Machine-learning estimates for possibly hypothetical materials (not simulated directly):

According to ML-r2SCAN with HSE06 band edges, N on Te's site in LiLaTe2 (R-3m) (in the growth that favours it most) (remark: further charges may be stable) has a formation energy with Fermi level in mid gap of 1.61 eV.
According to ML-r2SCAN+rVV10 with HSE06 band edges, a cobalt-for-zinc substitution in MgZnSe<sub>2</sub> (P3m1) (in the growth regime where the defect forms most readily) (remark: further charges may be stable) has a formation energy with Fermi level in mid gap of 0.19 eV.
According to ML-r2SCAN with HSE06 band edges, V on Rh's site in V7PRh8O32 (Fdd2) (in the growth that favours it most) (remark: further charges may be stable) has a formation energy with Fermi level in mid gap of 0.32 eV.
At the ML model of the study of a defect (r2SCAN+rVV10, against HSE06's band edges) level, a niobium-for-hafnium substitution in trigonal HfMo<sub>2</sub>O<sub>8</sub> (P-31c) (remark: further charges may be stable) shows a defect's formation energy in mid-gap, under the growth that favours it of 0.46 eV.
According to ML-r2SCAN+rVV10 with HSE06 band edges, a sodium-for-strontium substitution in SrIn<sub>2</sub>Se<sub>4</sub> (Fddd) (in the growth regime where the defect forms most readily) (remark: further charges may be stable) has a formation energy with Fermi level in mid gap of 0.37 eV.
At the ML-r2SCAN+rVV10 with HSE06 band edges level, As vacancy in MgInAsTe (R3m) (in the growth that favours it most) (remark: further charges may be stable) shows a formation energy with Fermi level in mid gap of 2.10 eV.
According to ML-r2SCAN with HSE06 band edges, a silicon-for-nitrogen substitution in Ba<sub>2</sub>ZnN<sub>2</sub> (I4/mmm) (in the growth regime where the defect forms most readily) (remark: further charges may be stable) has a formation energy with Fermi level in mid gap of 4.03 eV.
According to ML-r2SCAN+rVV10 with HSE06 band edges, a vacant selenium site in SnSe (Pnma) (in the growth regime where the defect forms most readily) (remark: further charges may be stable) has a formation energy with Fermi level in mid gap of 1.43 eV.